Estimates from a network trained on simulations for possibly hypothetical materials (not calculations).

crystal & method & remark & Schottky barrier to the conduction band [eV] \\
\hline
single-layer GeS supported on NbSe$_{2}$ & ML-r²SCAN+rVV10 with HSE06 band edges & this method failed a lab check & 2.14 \\
monolayer BiOCl on TiN(110) & ML-r²SCAN+rVV10 with HSE06 band edges & this method failed a lab check & -0.41 \\
single-layer Bi$_{2}$Te$_{3}$ supported on Cd (0001) & ML-r²SCAN+rVV10 with HSE06 band edges & this method failed a lab check & -0.80 \\
single-layer GaTe supported on RuAl (110) & ML-r²SCAN+rVV10 with HSE06 band edges & this method failed a lab check & 0.79 \\
monolayer GeS on Re(0001) & ML-r²SCAN+rVV10 with HSE06 band edges & this method failed a lab check & 0.96 \\
single-layer HfS$_{2}$ supported on Td-WTe$_{2}$ & ML-r²SCAN+rVV10 with HSE06 band edges & this method failed a lab check & 0.24 \\
single-layer ZrSe$_{3}$ supported on graphite & ML-r²SCAN+rVV10 with HSE06 band edges & this method failed a lab check & 0.39 \\
single-layer GaTe supported on Ag (110) & ML-r²SCAN+rVV10 with HSE06 band edges & this method failed a lab check & 0.39 \\
single-layer MoSe$_{2}$ supported on Pb (111) & ML-r²SCAN+rVV10 with HSE06 band edges & this method failed a lab check & 0.48 \\
single-layer ZrS$_{2}$ supported on IrTe$_{2}$ & ML-r²SCAN+rVV10 with HSE06 band edges & this method failed a lab check & 0.30 \\
single-layer BiOBr supported on Ta$_{2}$Se & ML-r²SCAN+rVV10 with HSE06 band edges & this method failed a lab check & -0.41 \\
single-layer GaS supported on PtTe & ML-r²SCAN+rVV10 with HSE06 band edges & this method failed a lab check & 1.18 \\
single-layer MoSSe (S side down) supported on Nb$_{2}$CS$_{2}$ & ML-r²SCAN+rVV10 with HSE06 band edges & this method failed a lab check & 1.20 \\
single-layer PdSe$_{2}$ supported on Rh (110) & ML-r²SCAN+rVV10 with HSE06 band edges & this method failed a lab check & 1.04 \\
single-layer phosphorene supported on Rh (111) & ML-r²SCAN+rVV10 with HSE06 band edges & this method failed a lab check & 0.48 \\
monolayer GeS on NiSi2(111) & ML-r²SCAN+rVV10 with HSE06 band edges & this method failed a lab check & 1.12 \\